rhombohedral VSiO3 (#148)
functional: ML-r²SCAN+U
electron effective mass: 4.1 m₀

monoclinic In3ZnLa2 (#8), (12-1) surface
functional: ML-r²SCAN
surface energy: 0.87 J/m²

orthorhombic C8H10PdN12 (#62)
functional: ML-r²SCAN+rVV10
remark: without LO-TO splitting
highest phonon wavenumber at q = 0 (without LO–TO splitting): 3532 cm⁻¹

Cmcm ZrSi2(010) on Ia-3 In2O3(100)
functional: ML-r²SCAN+rVV10 with HSE06 band edges
remark: this method failed a lab check
electron barrier height: -0.46 eV